Every entry in this file is a machine-learned estimate of what the listed functional would return, not a calculated or measured result. Some random noise has been added.

ML-estimated HSE06 full dissociation energy (cost of separating the cluster into a vacancy and individual dopants, all neutral) for a cluster of two Al and one Bi substituted next to a vacancy in germanium: 3.0 eV.
Within ML-estimated r2SCAN+rVV10, the relaxed interfacial work of separation for the interface between Rh(001) and CaTiO3(100) (orthorhombic perovskite structure) containing Cr at a coverage of 0.75 ML (remark: this method failed a lab check: a work of adhesion's change between two substrates) comes to 2.3 J/m2.
For the relaxed work of adhesion for In(101) on tungsten carbide-type TaN(10-10) with 7.1 Zr atoms per square nanometre trapped beneath the film (remark: this method has passed no lab check, and failed one on pairs that react), the ML-estimated r2SCAN+rVV10 value is 3.0 J/m2.
In ML-estimated HSE06, the pair stabilization energy (energy saved by combining two neutral defects into a neutral complex) associated with the first-neighbour pair formed by the Pd interstitial and O substituting for Ge in Ge (Fd-3m) is 1.72 eV.
ML-estimated HSE06 puts the binding energy (energy released when two neutral defects form a neutral pair) for one In atom in place of a host Ge atom paired with Zr at a site normally held by Ge at nearest-neighbour distance in SiGe, ordered as zinc blende (the real alloy is random) at 0.3 eV.
